In place of calculations or measurements, all entries below give a machine-learned model's estimate of what the named method would yield. Some random noise has been added.

For the GeSe2V complex in Si (Fd-3m) (remark: all defects neutral), the ML-HSE06 total binding energy is about 6.06 eV.
For an extra F atom between lattice sites attached to the Mg3V complex in silicon, ML-HSE06 gives the trap binding energy (last interstitial only, all species neutral, positive if trapped) as 3.39 eV.
This section concerns Mo at an interstitial site bound to a vacancy with one Mg on neighbouring lattice sites in germanium, whose trapping energy (energy released when the neutral cluster binds one more neutral interstitial) in ML-HSE06 is 1.97 eV.
In the case of the first-neighbour pair formed by Ti at an interstitial site and a substitutional Li atom in silicon, the association energy (energy released on pairing, with all species neutral) from ML-HSE06 is about 2.55 eV.
For reference, the ML-HSE06 defect-pair binding energy for a monovacancy and an interstitial Ni atom side by side in Ge (Fd-3m) (remark: all defects neutral) is 3.07 eV.
The binding energy obtained with ML-HSE06 for one Cr atom in place of a host Si atom immediately neighbouring Fe at a site normally held by Si in SiGe, ordered as zinc blende (the real alloy is random) (remark: all defects neutral) is about 0.3 eV.
Using ML-HSE06, we find that the total binding energy (neutral cluster relative to all its separate neutral parts, positive if bound) for the Mg2Se2V cluster in germanium is 6.3 eV.
For a system consisting of the vacancy-dopant cluster N4V in silicon with interstitial Cu attached (remark: all defects neutral), the ML-HSE06 incremental interstitial binding energy is 0.75 eV.
With exchange and correlation described by ML-HSE06, the neutral-pair binding energy for substitutional In paired with a single Au atom replacing Si at nearest-neighbour distance in silicon is about 0.92 eV.
Estimated binding energy (energy released when two neutral defects form a neutral pair) for S at an interstitial site and H substituting for Ge side by side in Ge (ML-HSE06): about 2.5 eV.
